crystal; space group; method; unscreened Drude ħω_p [eV]
La2Sr2Ga; R-3m; ML-r²SCAN; 2.1
tetragonal Ni₆Ge₂C; P4/mmm; ML-r²SCAN; 3.4
hexagonal Ru₃ZnV₂; P6₃/mmc; ML-r²SCAN; 3.4
trigonal GaPd₂YGe; P3m1; ML-r²SCAN; 5.2
Lu5SbTe5; C2/m; ML-r2SCAN+rVV10; 3.5
monoclinic Pt₁₃La₄; C2/m; ML-r²SCAN; 2.7
tetragonal HfTe₈Pd₄Rh₂; P4/nmm; ML-r²SCAN; 2.9
tetragonal ZnPtPd₆; P4/mmm; ML-r²SCAN; 5.1
orthorhombic Pt₅LaP₂; Immm; ML-r²SCAN; 3.3
monoclinic Zr₆La₃SiN₇; Cc; ML-r²SCAN; 2.5
CuAg2; P4/nmm; ML-r²SCAN; 8.8
rhombohedral Bi₃Au₂; R-3m; ML-r²SCAN; 7.7
monoclinic PtIrPd₂; P2₁/m; ML-r²SCAN; 5.2
orthorhombic Zn₂PdSc; Cmcm; ML-r²SCAN; 4.6
tetragonal Ga₆CdZn₄TiLi₄Ba₄; P-4m2; ML-r²SCAN; 2.8
orthorhombic Mg₆LaSr; Amm2; ML-r²SCAN; 3.1